| compound | space group | theory | elastic shear modulus [GPa] |
|---|---|---|---|
| La2CuAl2 intermetallic | C2/m | ML-r2SCAN | 21 |
| Ba2MgS3 (barium magnesium sulfide) | Pnma | ML-r2SCAN+rVV10 | 27 |
| HfZr2N3 (hafnium zirconium nitride) | Immm | ML-r2SCAN | 163 |
| Ra2Li2Pb3S2Cl8 | C2/m | ML-r2SCAN | 12 |
| Cu2MnCr3Se8 (copper manganese chromium selenide) | R-3m | ML-r2SCAN | 31 |
| La2W2O9 | P1 | ML-r2SCAN+rVV10 | 50 |
| Lu6Cu23 intermetallic | P-6 | ML-r2SCAN | 41 |
| Ba2Cd2SO3 | Cmcm | ML-r2SCAN | 33 |
| Ba3SrMg6B2As6O28 | R-3 | ML-r2SCAN | 55 |
| Si4B3O11N | P-6 | ML-r2SCAN | 26 |
| CoTa4Te4 (cobalt tantalum telluride) | Pbam | ML-r2SCAN+rVV10 | 19 |
| Li2HgSnTe4 | I-42m | ML-r2SCAN | 11 |
| U3WO12 (uranium tungsten oxide) | Cmc2_1 | ML-r2SCAN | 38 |
| Al2V4Fe2TcIr3 | F-43m | ML-r2SCAN | 115 |
| Sr2Mg4Ge3Bi | P-4m2 | ML-r2SCAN | 27 |
| Mg7Ta4SnCN7 | P6_3/mmc | ML-r2SCAN | 121 |
| Sr5Ge3 (strontium germanide) | P4/ncc | ML-r2SCAN | 23 |
| CuSO4 (copper sulfate) | C2/c | ML-r2SCAN | 21 |
| SrPdAs (strontium palladium arsenide) | P2_1/m | ML-r2SCAN+rVV10 | 30 |
| Fe2RuHg | P42/mcm | ML-r2SCAN | 42 |
| ScCuZn4 intermetallic | Pmma | ML-r2SCAN | 46 |
| Al6Ge3TeSe2 | P-4m2 | ML-r2SCAN+rVV10 | 32 |
| Tm2In8W7Se22S3 | P-4m2 | ML-r2SCAN | 19 |
| Mg2Sc2ZnGa4Sn3N12 | P1 | ML-r2SCAN | 72 |